Neither calculated nor measured, every value below is a machine-learned model's estimate of what the named method would find. Some random noise has been added.

For TiN(001) on NbB(010) (CrB structure) with 9.6 atoms/nm² of S trapped beneath the film (remark: this method has passed no lab check, and failed one on pairs that react), the relaxed work of separation (cost per unit area of detaching the film, with the impurity on the more favourable face) at the ML-estimated r2SCAN+rVV10 level of theory is 1.1 J/m2.
The ML-estimated r2SCAN work of separation (relaxed separated slabs minus the joined interface, per unit area, with the impurity on its preferred side) for an overlayer of Ta(110) on molybdenum disilicide-type WSi2(101) with 3.1 atoms of Mn per square nanometre at the buried interface (remark: not checked against measurements) is 4.1 J/m2.
ML-estimated r2SCAN segregation energy (minimum dopant energy over interface sites minus its energy within the semiconductor) for Mo at an interstitial site at the plane of contact between W and Ge(001) (remark: an idealized interface): -3.1 eV.
Turning to one O atom in an interstitial position and the Zn_i defect side by side in Ge, the ML-estimated HSE06 binding energy (energy released when two neutral defects form a neutral pair) amounts to about 0.8 eV.
The ML-estimated r2SCAN number for the interfacial work of separation (both surfaces relaxed, impurity retained by the one that binds it more strongly) of Sb(0001) deposited over an amount of Ti equivalent to 1.71 ML on B-ended ZrB2(0001) (aluminium diboride structure) (remark: not checked against measurements) is 2.8 J/m².
Result for SnO2 (P42/mnm) with an extra Mo atom between lattice sites sitting right next to interstitial Mo (remark: all defects neutral), ML-estimated HSE06 level, pairwise binding energy: 0.93 eV.
The neutral-pair binding energy (positive when the pair is more stable than its separate neutral parts) obtained with ML-estimated HSE06 for F at an interstitial site adjacent to the Nb interstitial in Ge (Fd-3m) is 1.3 eV.
As for a vacancy on the Ga sublattice and one Se atom in place of a host As atom in adjacent positions in the GaAs (F-43m) lattice, the pair dissociation energy (energy needed to split the neutral pair into isolated neutral defects) with ML-estimated HSE06 comes out at 1.9 eV.
The short answer is that the ML-estimated r2SCAN dopant segregation energy for Sn on the Si sublattice at the interface of amorphous Ga2O3 on Si3Ge(001) (remark: an idealized interface; a learned potential made the glass) is 0.0 eV.
ML-estimated r2SCAN | Sc-ended aluminium diboride-type ScB2(0001) coated with Bi(0001), with 4.5 atoms/nm² of F at the boundary (remark: not checked against measurements) | relaxed work of separation (cost per unit area of detaching the film, with the impurity on the more favourable face) | about 0.5 J/m²
System: the vanadium interstitial at the amorphous Y2O3/Si(001) interface (remark: an idealized interface; a learned potential made the glass); functional: ML-estimated r2SCAN; segregation energy (minimum dopant energy over interface sites minus its energy within the semiconductor): -0.17 eV.
The short answer is that the ML-estimated HSE06 defect-pair binding energy (all species neutral, positive for attraction) for a complex of the Ag_i defect and a single Li interstitial at nearest-neighbour separation in SiGe (F-43m) is 0.3 eV.
The short answer is that the ML-estimated r2SCAN+rVV10 relaxed film-substrate work of separation for the interface between Al3Sc(111) and TiSi2(111) (C54 structure) containing 10.4 S atoms per square nanometre (remark: this method has passed no lab check, and failed one on pairs that react) is about 1.3 J/m2.
For Ir2Si on Si(111) with the Ag interstitial at the interface (remark: an idealized interface), ML-estimated r2SCAN gives the solute segregation energy (energy with the dopant at its preferred interface site less that with it in the semiconductor) as -2.95 eV.
